Estimates, from a fitted model

ML-estimated thermal conductivity [W/(m K)]:
KPS2 | 1.8
LaBi2BrO4 | 1.5
Co2Ge6Ho2O21Yb2 | 3.8
Mn2O5Pt | 5.2
Bi4Eu3O9 | 1.7
Lu2Er2Yb2Ge6O21 | 3.6
Mg2Ge0.3Si0.7 | 4.0
Ag3NbS3.2O0.8 | 0.56
Bi2Cs3F3I6 | 0.26
Cu3NbS3.7Se0.3 [P-43m] | 3.3
BaTl2S2 | 0.8
P2SiSr | 5.6
Mn4Zn3GeAs6 | 2.6
NiOTm [F-43m] | 16
ordered Zn2Sn0.75Ge0.25 | 27
AgK3Se2 | 1.3
As5CrGa2Na6 | 1.5
Ti0.6V0.4C0.98 | 27
K3BAs1.98P0.02 [C2/c] | 1.5
RbMgBP2O8 [P-1] | 1.9
CaLiP | 5.1
W0.4Re0.6 | 28
Al2.5935Ga2.5935Cu1.222Te7.591 | 2.3
CsLuMo2O8 | 2.2
LaSb0.94Bi0.06Se2O | 1.3
Na3PrSb2 [P-3m1] | 1.5
Mn2HfOCl6 | 1.0
C3Mn6N5Sb2 | 4.9
AsLaOSe2 | 1.5
GaSiTe3 | 1.1
Ca3I2O12Ti2 | 1.3
AgBiBr6Rb2 | 0.37